Surrogate-model predictions

{"compound": "cubic Fe(110) on a cubic SrTiO3(110) substrate", "method": "estimated r2SCAN+rVV10", "remark": "this method failed a lab check: work of separation", "ideal work of separation [J m-2]": 1.61}
{"compound": "hexagonal Mg(0001) on a cubic TiRu(110) substrate", "method": "estimated r2SCAN+rVV10", "ideal work of separation [J m-2]": 2.82}
{"compound": "tetragonal V3B2(201) on a cubic NbFeSb(110) substrate", "method": "estimated r2SCAN+rVV10", "remark": "this method failed a lab check: work of separation", "ideal work of separation [J m-2]": 4.22}
{"compound": "cubic Co2MnSi(211) on a hexagonal YCu5(10-10) substrate", "method": "estimated r2SCAN+rVV10", "ideal work of separation [J m-2]": 3.57}
{"compound": "cubic ZrN(100) on a cubic YPt2(110) substrate", "method": "estimated r2SCAN+rVV10", "ideal work of separation [J m-2]": 2.32}
{"compound": "monoclinic ZnWO4(010) on a rhombohedral BaSnF6(01-12) substrate", "method": "estimated r2SCAN+rVV10", "ideal work of separation [J m-2]": 0.65}
{"compound": "Ca(001) deposited on YB6(111) (calcium hexaboride structure)", "method": "estimated r2SCAN+rVV10", "remark": "this method has passed no lab check, and failed one on pairs that react", "ideal work of separation [J m-2]": 1.48}
{"compound": "tetragonal NbRu(101) on an orthorhombic Ag2GeO3(001) substrate", "method": "estimated r2SCAN+rVV10", "remark": "this method failed a lab check: work of separation", "ideal work of separation [J m-2]": 3.18}
{"compound": "hexagonal ScB2(11-20) on a monoclinic Ag2ZnSiO4(010) substrate", "method": "estimated r2SCAN+rVV10", "remark": "this method failed a lab check: work of separation", "ideal work of separation [J m-2]": 2.78}
{"compound": "monoclinic TaTe2(20-1) on a tetragonal TiAl3(112) substrate", "method": "estimated r2SCAN+rVV10", "ideal work of separation [J m-2]": 0.89}
{"compound": "trigonal Ti2O(0001) on a cubic Na(100) substrate", "method": "estimated r2SCAN+rVV10", "ideal work of separation [J m-2]": 1.27}
{"compound": "Cmcm Y3Ge4(001) on P-31m Ta2N(10-10)", "method": "estimated r2SCAN+rVV10", "ideal work of separation [J m-2]": 3.18}
{"compound": "tetragonal W2B(001) on a cubic CuS2(110) substrate", "method": "estimated r2SCAN+rVV10", "ideal work of separation [J m-2]": 4.21}
{"compound": "R-3m Sb(0001) on Pm-3m YAg(111)", "method": "estimated r2SCAN+rVV10", "ideal work of separation [J m-2]": 2.19}
{"compound": "Cmcm ScSi(010) on Pmn21 WTe2(001)", "method": "estimated r2SCAN+rVV10", "ideal work of separation [J m-2]": 1.02}
{"compound": "cubic Ta(110) on an orthorhombic BaAg2(112) substrate", "method": "estimated r2SCAN+rVV10", "ideal work of separation [J m-2]": 2.18}